Read every value below as a machine-learned estimate of what the stated method would give, not as a calculation or measurement. Some random noise has been added.

Note on the ErSi (CrB type)/Si(110) heterointerface hosting the Mg-on-Si substitution (remark: an idealized interface): segregation energy (dopant energy at the best interface site minus that inside the semiconductor) with ML-r2SCAN is -2.2 eV.
This section concerns a single Mo interstitial at the buried interface of YB12-covered Si(110) (remark: an idealized interface), whose best-site segregation energy (interface minus semiconductor interior) in ML-r2SCAN is about -1.5 eV.
For interstitial Ru at the buried interface of Mo3Si-covered Si(110) (remark: an idealized interface), we find the ML-r2SCAN segregation energy (final minus initial energy as the dopant leaves the semiconductor interior for the best interface site) to be -2.46 eV.
Note on an extra Cu atom between lattice sites at the buried interface of RhGe-covered SiGe(110) (remark: an idealized interface): solute segregation energy (energy with the dopant at its preferred interface site less that with it in the semiconductor) with ML-r2SCAN is -1.9 eV.
Going by ML-r2SCAN, the best-site segregation energy for the Se_Si substitutional defect in the interfacial region of Zr2Si/Si(111) (remark: an idealized interface) should be -2.2 eV.
Within the ML-r2SCAN approximation, the interface segregation energy (lowest-energy interface site minus semiconductor bulk site) for the PdGe/Si(001) heterointerface hosting Te at a site normally held by Si (remark: an idealized interface) takes the value -2.00 eV.
According to ML-r2SCAN, the minimum segregation energy (interface minus semiconductor interior, at the most favourable site) for an interstitial Mn atom placed at the YSb-on-Si(111) interface (remark: an idealized interface) equals -1.8 eV.
The ML-r2SCAN data give the best-site segregation energy for a single Cr interstitial at the interface of Si(001) with an overlayer of Os (remark: an idealized interface) as about -2.2 eV.
Estimated best-site segregation energy for the Pt_i defect at the interface between Be and Ge(111) (remark: an idealized interface) (ML-r2SCAN): -0.9 eV.
